# ML estimates

At the ML-r2SCAN+rVV10 level, 1L PdS2 on a RhTe2 electrode shows an unrelaxed interfacial cleavage energy of 0.32 J m-2.
According to ML-r2SCAN+rVV10, Ag2CuAsS4 in I-4 has a hole effective mass of 0.92 m₀.
According to ML-r2SCAN+rVV10 with HSE06 band edges, a TaO2(100)/Ho2O2Se(01-11) stack (remark: this method failed a lab check; 4f levels left out) has a Schottky barrier height for electrons of 1.13 eV.
According to ML-r2SCAN+rVV10, an Au(001)/VSi2(0001) stack (remark: this method failed a lab check) has a work of separation of 2.64 J m-2.
At the ML model of the study of adsorption in HSE06 (starting from r2SCAN's structures) level, a (130) slab of Nb4GaC2 in Cmcm shows an E_ads(H) from HSE06 of -1.45 eV.
At the ML-r2SCAN+rVV10 level, Cd3InAsS3 in P3m1 (T/K = 300) shows a κL (isotopically pure) of 8.9 W/mK.
At the ML model of a learned potential level, La0.73Ga0.22Sr0.05O0.832N0.429 glass shows a specific mass of 5.56 g/cc.
According to ML-r2SCAN+rVV10, Zn5Ga4As4Te5 in Cmc21 has a predicted bandgap of 1.07 eV.
According to ML-r2SCAN+U, Ti3TeW2O12 in P4_3 (remark: without LO-TO splitting) has a highest Γ-point phonon frequency of 921 cm^-1.
According to ML-HSE, pyrochlore Cu2Hg2SF6 has a predicted bandgap of 2.01 eV.
According to ML-r²SCAN, Sn at infinite dilution in Ir in Fm-3m has a solution energy E_sol (elemental solute reference) of 0.57 eV.
At the ML-r²SCAN level, a (11-20) slab of MgZn7O8 in P3m1 shows an ionization potential of 6.07 eV.